Surrogate-model predictions

[ML-HSE06] monoclinic ZrO2, Ge at a site normally held by Zr paired with a single As atom replacing Zr at nearest-neighbour distance: charge-conserving binding energy for As_Zr(-1) + Ge_Zr(0) → As_Zr–Ge_Zr(-1) = 0.34 eV
[ML-estimated HSE06] 2H-MoS2 in P63/mmc, Ga_Mo substitution paired with Ta in place of one Mo atom (remark: shallow levels aren't counted): thermodynamic 0/-1 level above the valence band = 0.12 eV
[ML-HSE06] monoclinic HfO2 in P21/c, nearest-neighbour pair of In occupying one Hf site and the B-on-Hf substitution (remark: shallow levels aren't counted): ε(-3/-4) − E_V = 5.61 eV
[ML-r2SCAN] rutile SnO2, Mo_Sn + V_Sn complex in the -2 charge state: rate-limiting migration barrier = 3.79 eV
[surrogate HSE06] CaF2 in Fm-3m, N interstitial, q = +3, fluorite-type: diffusion barrier = 1.07 eV
[ML-estimated HSE06] wurtzite AlN in P63mc, Ti replacing an Al atom paired with a Be interstitial: association energy for Ti_Al(+1) + Be_i(0) → Ti_Al–Be_i(+1) = 1.37 eV
[ML-estimated HSE06] germanium, Zn-on-Ge substitution in the first coordination shell of the Ge monovacancy: association energy for Zn_Ge(-2) + v_Ge(0) + h⁺ → Zn_Ge–v_Ge(-1) = 1.28 eV
[ML-HSE06] α-Al2O3, N on O's site next to Sb on Al's site (remark: shallow levels aren't counted): transition level below conduction band (+4/+3) = 7.82 eV